Learned estimates of DFT results for known or invented materials

TiNi7Sn2At2 in I4/mmm; ML-r2SCAN; interband imaginary permittivity ε″ at 1.5 eV: 32.9
Na2La3Mg4 in P-3m1; ML-r2SCAN; interband imaginary permittivity ε″ at 1.5 eV: 23.5
Y10Ge3As3 in P-62m; ML-r2SCAN; interband imaginary permittivity ε″ at 1.5 eV: 14.4
LaScPt2Ga in I-4m2; ML-r2SCAN; interband imaginary permittivity ε″ at 1.5 eV: 18.5